| Compound | Space group | Method | Log moment slope with log volume |
|---|---|---|---|
| Ga5MnSe10 | P-3m1, trigonal | ML-r2SCAN+rVV10 | 0.28 |
| MnN2Ta | P63/mmc, hexagonal | ML-r2SCAN | 0.56 |
| CoF5Zn | Immm, orthorhombic | ML-r2SCAN+U | 0.05 |
| Ni12CuB5 | Immm | ML-r2SCAN | 4.63 |